La6NiP2Se3 (Pmmn) by ML-r2SCAN+rVV10 -> reflectance (λ = 450 nm) 28 %
tetragonal SrCuZnGe2 (I-4m2) by ML-DFT-r2SCAN -> reflectance (λ = 450 nm) 48 %